Values estimated by a neural network:

Q: What does ML-r2SCAN+rVV10 give for Cs2KTaTe4 in I-42m?
A: The estimated band gap with spin-orbit coupling is 1.47 eV.

Q: What does ML-HSE06 give for AgSb2F11 in I4/mcm?
A: The estimated band gap with spin-orbit coupling is 3.53 eV.